compound	method	remark	ideal work of separation with unrelaxed surfaces [J m⁻²]
Co<sub>3</sub>Cr/amorphous SiO<sub>2</sub> interface	ML-r2SCAN meta-GGA	a learned potential made the glass	1.16
crystalline MoNb/amorphous HfSiO<sub>4</sub> interface, interfacial oxygen 2 nm⁻²	ML-r2SCAN meta-GGA	a learned potential made the glass	1.70
TaNb/amorphous HfO<sub>2</sub> interface	ML-r2SCAN meta-GGA	a learned potential made the glass	3.23
Cd<sub>3</sub>Rh/amorphous Al<sub>2</sub>O<sub>3</sub> interface	ML-r2SCAN meta-GGA	a learned potential made the glass	0.63
HfSc/amorphous ZrO<sub>2</sub> interface	ML-r2SCAN meta-GGA	a learned potential made the glass	4.75
Al<sub>3</sub>Ta/amorphous HfO<sub>2</sub> interface, interfacial oxygen 4.5 nm⁻²	ML-r2SCAN meta-GGA	a learned potential made the glass	2.82
Sr<sub>3</sub>Y/amorphous ZrO<sub>2</sub> interface	ML-r2SCAN meta-GGA	a learned potential made the glass	3.54
CoSi<sub>3</sub>/amorphous HfO<sub>2</sub> interface	ML-r2SCAN meta-GGA	a learned potential made the glass	1.81